Output of a DFT surrogate for possibly hypothetical materials:

Formula, Space group, Functional, Js [T]
orthorhombic Gd2Ca2O5, "Pca21, No. 29", ML-r²SCAN, 0.002
trigonal Mn5Co2Si4, "P3m1, No. 156", ML-r²SCAN, 0.956
trigonal RaCa3Eu2As3I3, "P-3m1, No. 164", ML-r2SCAN+rVV10, 0.393
CuMg3Sn2S8, Imm2, ML-r²SCAN, 0.026